amorphous Ca76B24 oxide by ML-r²SCAN+rVV10 (remark: a learned potential made the glass) → Young modulus 68 GPa
a-(K2O)0.399(HfO2)0.378(MgO)0.224 by ML-r²SCAN+rVV10 (remark: a learned potential made the glass) → Young modulus 47.2 GPa
amorphous Ta52Nb19Zr16Hf13 oxide by ML-r²SCAN+rVV10 (remark: a learned potential made the glass) → Young modulus 97 GPa
amorphous Nb87Ba13 oxide by ML-r²SCAN+rVV10 (remark: a learned potential made the glass) → Young modulus 61 GPa
a-Si81H19 (at.%, ρ = 2.288 g/cm³) by ML-r²SCAN+rVV10 (remark: a learned potential made the glass) → Young modulus 102 GPa
a-(Ta2O5)0.504(MgO)0.374(B2O3)0.122 by ML-r²SCAN+rVV10 (remark: a learned potential made the glass) → Young modulus 93 GPa
amorphous Zn62Fe38 oxide by ML-r²SCAN+rVV10 (remark: a learned potential made the glass) → Young modulus 91 GPa
amorphous Au65Al35 oxide by ML-r²SCAN+rVV10 (remark: a learned potential made the glass) → Young modulus 74 GPa
amorphous Ti79Al15Nb6 oxide by ML-r²SCAN+rVV10 (remark: a learned potential made the glass) → Young modulus 126 GPa
a-Ge28As31Se14S27 by ML-r²SCAN+rVV10 (remark: a learned potential made the glass) → Young modulus 26.5 GPa
a-(GeO2)0.56(BaO)0.44 by ML-r²SCAN+rVV10 (remark: a learned potential made the glass) → Young modulus 49.3 GPa
a-Ge22Te68S10 by ML-r²SCAN+rVV10 (remark: a learned potential made the glass) → Young modulus 19.5 GPa
Fe44Sc26Ga6B24 amorphous alloy by ML-r2SCAN (remark: a learned potential made the glass; the modulus is about 15% above a fully relaxed glass's) → Young modulus 118 GPa
Ni52Ti48 amorphous alloy by ML-r2SCAN (remark: a learned potential made the glass; the modulus is about 15% above a fully relaxed glass's) → Young modulus 111 GPa
amorphous Si61Ni33O6 at 2.441 g/cm³ by ML-r²SCAN+rVV10 (remark: a learned potential made the glass) → Young modulus 132 GPa
a-(B2O3)0.437(SiO2)0.413(P2O5)0.151 by ML-r²SCAN+rVV10 (remark: a learned potential made the glass) → Young modulus 40.8 GPa